Machine-learning estimates, not calculations

According to estimated r²SCAN+rVV10, I4/mmm Na4OI2(001) on P-3m1 Er2O2Se(0001) has a work of separation of 0.26 J/m2.

At the estimated r²SCAN+rVV10 level, Fm-3m Li3Sb(111) on P-421m BaTe3(100) shows a work of separation of 0.97 J/m2.

According to estimated r²SCAN+rVV10, a film of tetragonal TiAl<sub>3</sub>(001) on hexagonal Nb<sub>2</sub>AlC(0001) has a work of separation of 4.74 J/m2.

At the estimated r²SCAN+rVV10 level, a film of fluorite-type PtIn<sub>2</sub>(110) on tetragonal Cr<sub>5</sub>B<sub>3</sub>(112) shows a work of separation of 3.03 J/m2.

According to estimated r²SCAN+rVV10, a film of hexagonal Ti<sub>2</sub>AlC(0001) on rhombohedral La<sub>4</sub>Ti<sub>3</sub>O<sub>12</sub>(01-12) (remark: this method failed a lab check: work of separation) has a work of separation of 2.07 J/m2.

At the estimated r²SCAN+rVV10 level, a film of fcc Pt(100) on cubic TbNiSb(100) (remark: this method failed a lab check: work of separation) shows a work of separation of 3.77 J/m2.

At the estimated r²SCAN+rVV10 level, a film of fcc Au(110) on rhombohedral Ga<sub>2</sub>O<sub>3</sub>(01-12) (remark: this method failed a lab check: work of separation) shows a work of separation of 1.08 J/m2.

At the estimated r²SCAN+rVV10 level, Pm-3m FeCo(110) on Fd-3m Ti2C(110) shows a work of separation of 3.47 J/m2.